* Ca$_3$Ni$_3$SnF$_{22}$ (calcium nickel tin fluoride) (P2$_1$/c, no. 14): ML-r²SCAN high-frequency dielectric constant ε$_∞$ (r2SCAN) 2.7
* Cu$_3$Co$_3$Ti$_{12}$Zr$_{26}$Hf$_6$ (R$\bar{3}$, no. 148): ML-r²SCAN bulk modulus K 102 GPa